{"formula": "film of AlN on Ga2AsP", "xc": "ML-r2SCAN with hybrid band edges", "remark": "a learned potential made the glass; this method failed a lab check", "conduction band discontinuity (insulator relative to the semiconductor) [eV]": 0.75}
{"formula": "film of Zn0.9Hf0.1O1.1 on 4H-SiC", "xc": "ML-r2SCAN with hybrid band edges", "remark": "a learned potential made the glass; this method failed a lab check", "conduction band discontinuity (insulator relative to the semiconductor) [eV]": -1.62}
{"formula": "film of Nd0.8Ge0.2O1.16N0.29 on 1L-MoS2", "xc": "ML-r2SCAN with hybrid band edges", "remark": "a learned potential made the glass; this method failed a lab check; 4f levels left out", "conduction band discontinuity (insulator relative to the semiconductor) [eV]": 2.79}
{"formula": "film of La0.5Zr0.5O1.5N0.17 on 1L-WS2", "xc": "ML-r2SCAN with hybrid band edges", "remark": "a learned potential made the glass; this method failed a lab check", "conduction band discontinuity (insulator relative to the semiconductor) [eV]": 2.78}